Values estimated by a neural network for materials that may not exist (not simulated directly):

We ran ML-r2SCAN+rVV10 on the Ag(001)/Si-ended X1 oxyorthosilicate-structured La₂SiO₅(010) interface (remark: this method failed a lab check) and found that its work of separation is 0.7 J/m².
We ran ML-r2SCAN+rVV10 on the Ni(111)/ThH2-structured Pt₂Si(101) interface (remark: this method failed a lab check) and found that its work of separation is 3.2 J/m².
When the Cu(001)/fluorite-structured CaF₂(110) interface is calculated with ML-r2SCAN+rVV10 (remark: this method failed a lab check), the work of separation is 0.5 J/m².
We ran ML-r2SCAN+rVV10 on the Sn(100)/ThH2-structured Pt₂Si(100) interface (remark: this method failed a lab check) and found that its work of separation is 2.0 J/m².
We ran ML-r2SCAN+rVV10 on the Pt₃Sn(111)/monazite-structured LaPO₄(010) interface (remark: this method failed a lab check) and found that its work of separation is 0.6 J/m².
We ran ML-r2SCAN+rVV10 on Na(110) on TaSi2(0001) (C40 structure) (remark: this method failed a lab check) and found that its work of separation is 1.2 J/m².
When the Al(111)/Ti-ended 211 MAX-structured Ti₂AlN(0001) interface is calculated with ML-r2SCAN+rVV10 (remark: this method failed a lab check), the work of separation is 4.0 J/m².
We ran ML-r2SCAN+rVV10 on the Ni(111)/Ga₂O₃(010) (β-gallia type) interface (remark: this method failed a lab check) and found that its work of separation is 2.2 J/m².
We ran ML-r2SCAN+rVV10 on the Cu(111)/rock salt-structured ZrC(001) interface (remark: this method failed a lab check) and found that its work of separation is 2.5 J/m².
When the Sn(100)/CrB-structured TaB(111) interface is calculated with ML-r2SCAN+rVV10 (remark: this method failed a lab check), the work of separation is 2.3 J/m².
When RuAl(110) on TiN(110) (rock salt structure) is calculated with ML-r2SCAN+rVV10 (remark: this method failed a lab check), the work of separation is 3.5 J/m².
When the Ga(010)/fluorite-structured CaF₂(110) interface is calculated with ML-r2SCAN+rVV10 (remark: this method failed a lab check), the work of separation is 0.4 J/m².